Surrogate-model predictions

1. monoclinic HfO2, Se_O-Y_Hf: ML-HSE (remark: shallow levels aren't counted) E_CBM - E(-/+) 3.57 eV